Surrogate-model predictions

Calculations on a La_Ti-Li_i pair in anatase (TiO2) with ML-estimated HSE yield an Eb ((La_Ti–Li_i)^{0} formed from La_Ti^{-} + Li_i^{+}, > 0 is attractive) of 0.08 eV.

Calculations on a Zn_In-V_O pair in bixbyite In2O3 (#206) with ML-HSE yield an Eb ((Zn_In–V_O)^{2+} formed from Zn_In^{0} + V_O^{2+}, > 0 is attractive) of 0.85 eV.

Calculations on Sn on Al's site next to Ti on Al's site in α-Al2O3 (R-3c) with ML-estimated HSE yield an Eb ((Sn_Al–Ti_Al)^{2+} formed from Sn_Al^{+} + Ti_Al^{+}, > 0 is attractive) of -0.4 eV.

Calculations on a S_O-Y_Hf pair in HfZrO4 (#7) (modeled as an ordered alloy) with ML-HSE (remark: shallow levels aren't counted) yield a trap depth Ec − Et (+/-) of 3.29 eV.

With estimated HSE, we obtain for a Fe_i-K_i pair in bromellite (BeO) an Eb ((Fe_i–K_i)^{3+} formed from Fe_i^{2+} + K_i^{+}, > 0 is attractive) of -1.22 eV.

With estimated HSE, we obtain for Lu on Hf's site next to Sr on Hf's site in HfO2 (Pca21) an Eb ((Lu_Hf–Sr_Hf)^{+} formed from Lu_Hf^{0} + Sr_Hf^{+}, > 0 is attractive) of 0.41 eV.

With ML-HSE, we obtain for a C_N-W_Si pair in Si2N2O (#36) an Eb ((C_N–W_Si)^{2+} formed from C_N^{0} + W_Si^{2+}, > 0 is attractive) of 0.26 eV.

Calculations on a Sc_Ga-Ni_i pair in GaP with ML-predicted HSE (remark: shallow levels aren't counted) yield a trap level Et − Ev (2+/+) of 0.07 eV.

Calculations on the complex formed by a Sc dopant on an Al site and vanadium in an interstitial position in AlN with ML-predicted HSE yield an Eb ((Sc_Al–vanadium_i)^{0} formed from Sc_Al^{0} + vanadium_i^{0}, > 0 is attractive) of 0.64 eV.

Calculations on vacancy-assisted diffusion of substitutional Y on Zn sites in ZnSe (-1 charge state) with ML-r²SCAN yield a migration barrier of 1.66 eV.

With ML-estimated HSE, we obtain for a Hf_Sn-Sb_Sn pair in alpha-SnO (#129) an Eb ((Hf_Sn–Sb_Sn)^{+} formed from Hf_Sn^{0} + Sb_Sn^{+}, > 0 is attractive) of 0.06 eV.

With estimated HSE, we obtain for a Br_N-S_N pair in GaN an Eb ((Br_N–S_N)^{3+} formed from Br_N^{2+} + S_N^{+}, > 0 is attractive) of -0.8 eV.